Surrogate-model predictions

compound	space group	case	functional	binding energy with pair and constituents neutral [eV]
alpha-Al2O3	R-3c	complex of Li occupying one Al site and substitutional Zn on the Al site at nearest-neighbour separation	ML-HSE06	0.54